These calculated values have been blurred a little, so none is exact

Formula, Space group, Case, Method, Remark, Result
polar orthorhombic HfO2, -, first-neighbour pair formed by substitutional Si on the Hf site and a single Hf vacancy, approximate HSE06, Si_Hf–v_Hf(-4) may not be converged; v_Hf(-4) may not be converged; v_Hf can rearrange into a lower defect, pair binding energy at total charge -4 1.41 eV
wurtzite GaN, P63mc, Sn substituting for Ga next to the C_Ga substitutional defect, approximate HSE06, -, Fermi-level-dependent binding energy at the valence band's top -0.35 eV
monoclinic ZrO2, P21/c, nearest-neighbor pair of a H_i interstitial and scandium at a zirconium site, approximate HSE06, -, binding energy of the pair in charge state +1 0.12 eV
4H-SiC, P63mc, Ti at a site normally held by Si with the N_i defect as its nearest neighbour, approximate HSE06, Ti_Si–N_i can rearrange into a lower defect; N_i can rearrange into a lower defect, reaction energy gain for Ti_Si(0) + N_i(0) → Ti_Si–N_i(0) 0.82 eV